the AlGaAs (Al content 93.75%)/InAlAs (In content 43.75%) heterojunction, (001) orientation, at the in-plane lattice constant of InP was studied in ML-HSE06 + spin-orbit coupling (remark: this method failed a lab check), where its electron barrier from the first layer into the second equals -0.03 eV.
Cu on Se's site in La6In3Cu2AgSe15 [Cm] (in the growth that favours it most) was studied in ML-r2SCAN with HSE06 band edges (remark: further charges may be stable), where its formation energy with Fermi level in mid gap equals 1.81 eV.
Within ML-DFT (r2SCAN), a-Sc2O3-B2O3-SiO2 (33.1 mol% B2O3 and 30.5 mol% SiO2, balance Sc2O3) (remark: a learned potential made the glass) is found to have a static dielectric constant of 9.2.
Ca3O2S [P4/mmm] was studied in ML-r2SCAN and r2SCAN+rVV10, where its static permittivity equals 13.5.
Within ML-DFT (r2SCAN), BaCd(O2)2 [I4_1/a] is found to have a hole mass of 4.7 m_e.
amorphous Hf79Nb12Zr9 oxide was studied in ML-r2SCAN+rVV10 (remark: a learned potential made the glass), where its Young's modulus equals 142 GPa.
Within ML-r2SCAN+rVV10 on a learned potential's paths, interstitial sulfur (S_i) diffusion in CuCdCr4S8 [F-43m] (path: the easiest) is found to have a migration barrier of 0.41 eV.
B15Co16Fe57P12 amorphous alloy was studied in ML-DFT (r2SCAN) (remark: a learned potential made the glass; the modulus is about 15% above a fully relaxed glass's), where its Young's modulus equals 166 GPa.
the calcium hexaboride-type lanthanum hexaboride (111)/titanium aluminide (101) interface was studied in ML-r2SCAN+rVV10 (remark: this method failed a lab check), where its work of separation equals 2.48 J/m².
Within ML-r2SCAN+D3, a-As32S54Se14 (remark: a learned potential made the glass) is found to have a formation energy of -0.03 eV/atom.
Within ML-r2SCAN with HSE06 band edges, Va_N in Ca3AlN3 [P2_1/c] (remark: further charges may be stable) is found to have a transition level above valence band (0/-1) of 3.47 eV.
Within ML-r2SCAN+rVV10 with HSE06 band edges, Pm-3m HfIr3(111) on F-43m BN(110) (remark: this method failed a lab check) is found to have an electron barrier of 3.14 eV.
Within an ML model of the study of adsorption in HSE06+D4 (starting from r2SCAN's structures), the (10-11) face of V3Cu2Ni4S10 [P-6m2] is found to have an adsorption energy of H by HSE06+D4 of -0.66 eV.
Cs4SrHg3F12 [Im-3m] was studied in ML-DFT (r2SCAN), where its estimated band gap equals 2.20 eV.
Within ML-r2SCAN+rVV10, a-Zn0.52Al0.48OxNy (N/(N+O) = 0.09) (remark: a learned potential made the glass) is found to have a Young's modulus of 117 GPa.
CoAl(110) on SrMoO4(112) (scheelite structure) was studied in ML-r2SCAN+rVV10 with HSE06 band edges, where its electron barrier equals 0.90 eV.